Estimated by a model fitted to DFT

[ML-r2SCAN+rVV10] hexagonal Mo₂GaC(0001) deposited on tetragonal CuGaSe₂(110) (remark: this method failed a lab check: work of separation): work of separation = 2.74 J/m²
[ML-r2SCAN+rVV10] Pnma SrCaSn(100) on Pnma Sr2Sn(100): work of separation = 1.44 J/m²
[ML-r2SCAN+rVV10] Pm-3m RuAl(110) on Fd-3m NdMg2(110): work of separation = 3.13 J/m²
[ML-r2SCAN+rVV10] bcc Nb(110) deposited on pyrite-type RuSe₂(100) (remark: this method failed a lab check: work of separation): work of separation = 3.15 J/m²
[ML-r2SCAN+rVV10] WC-type MoP(0001) deposited on rock-salt ThSe(100): work of separation = 2.7 J/m²
[ML-r2SCAN+rVV10] trigonal Rb₂PtC₂(101̄0) deposited on monoclinic AlGa₃N₄(010) [wurtzite (11-20)]: work of separation = 0.51 J/m²
[ML-r2SCAN+rVV10] Pm-3m YbIn(100) on P4/mmm FeNi(101): work of separation = 2.63 J/m²
[ML-r2SCAN+rVV10] cubic ZrRu(100) deposited on fluorite-type HgF₂(110) (remark: this method failed a lab check: work of separation): work of separation = 5.68 J/m²
[ML-r2SCAN+rVV10] orthorhombic BaZnF₄(010) deposited on cubic BAs(110): work of separation = 0.35 J/m²
[ML-r2SCAN+rVV10] rock-salt LuN(100) deposited on cubic NaBr(100): work of separation = 0.37 J/m²
[ML-r2SCAN+rVV10] I4/mmm In(101) on Pnma NdBO3(011) (remark: this method failed a lab check: work of separation): work of separation = 0.61 J/m²
[ML-r2SCAN+rVV10] C15 PrMg₂(111) deposited on cubic LuMg(111): work of separation = 1.87 J/m²